Q: What does ML-r²SCAN+rVV10 give for lanthanum chloride(111) surface [Pnma]?
A: The E_surf is 0.4 J m-2.

Task: estimate the ML-DFT (r2SCAN) result for Zn₈WMo₇O₃₂(100) surface [C2].
Answer: E_surf 0.5 J m-2

Task: estimate the ML-DFT (r2SCAN) result for NaInGeSiAs₄(011) surface [P-1].
Answer: E_surf 0.4 J m-2

Q: What does ML-DFT (r2SCAN) give for the (010) surface of PdPtGe2 [Pmn21]?
A: The E_surf is 1.3 J m-2.